Q: What does ML-DFT-r2SCAN give for the (10-10) facet of hexagonal Rh6Sn4Ge (rhodium tin germanide) (P63/mmc, No. 194)?
A: The tensile surface stress τ averaged over in-plane directions is 1.09 N/m.

Task: estimate the ML-r2SCAN+rVV10 result for the (100) surface of HgCd7Te8 (F-43m).
Answer: tensile surface stress τ averaged over in-plane directions 0.18 N/m